Estimates, from a fitted model

# ML-estimated specific electrical resistance [μΩ cm]; ML-estimated Debye temperature [kelvins]
HoInCo: 90 260
Ga2Ni2C: 32 350
CrB3: 51 1100
Li<sub>0.1</sub>Zr<sub>0.9</sub>: 59 280
Ce<sub>2.92</sub>Pr<sub>0.08</sub>InO<sub>0.87</sub> (Pm-3m, cubic): 73 220
CuTa2Rh4: 31 370
Pd<sub>5</sub>Sn<sub>8</sub>: 30 210
TmB2Co2O: 66 470